Estimates, from a fitted model

Columns: ML-estimated highest optical mode frequency [THz]; ML-estimated heat conductivity [W/(m K)]
BeAl1.98Cr0.02O4 is 26.9, 29
Na4MgP2 is 11.0, 2.4
BaCa2Ga2N4 is 20.1, 2.5
Zn0.31Fe0.69Cu2GeSe4 is 8.21, 2.0
Lu4TeW4O17 is 27.0, 2.4
BaAsClO3 is 26.0, 2.0
Rb2LiAlI6 is 9.38, 0.38
SrNiW2O8 is 28.4, 2.5